Estimates for ideal, clean interfaces

face-centered cubic Rh (111) on bct In (101) by ML-estimated r2SCAN+rVV10 → interfacial work of separation 3.31 J/m²
tetragonal Zr5Te4 (100) on orthorhombic Ru2Si (010) by ML-estimated r2SCAN+rVV10 → interfacial work of separation 2.2 J/m²
tetragonal Sn (100) on tetragonal Ti4O5 (101) by ML-estimated r2SCAN+rVV10 → interfacial work of separation 2.28 J/m²
cubic Laves phase NdMg2 (100) on orthorhombic LaRh (001) by ML-estimated r2SCAN+rVV10 → interfacial work of separation 1.92 J/m²